Learned estimates of DFT results for possibly hypothetical materials (not calculations).

FrCsH2S2 (space group P21/m) by ML-r2SCAN and r2SCAN+rVV10 → ε_s 6.9